Task: estimate the ML-HSEsol result for CdZnGa3Sb3S2 (Cm).
Answer: volume 25.7 Å³ per atom